Machine-learning estimates for possibly hypothetical materials

OsIrCo₃Zr₂Y [No. 63] by ML-DFT (r2SCAN) → magnetic energy difference ΔE = E_other − EFM (lowest-energy other order) -14 meV per magnetic atom
Li₉Sb₂N₅ [No. 2] by ML-DFT (r2SCAN) → density 3.33 g/cm3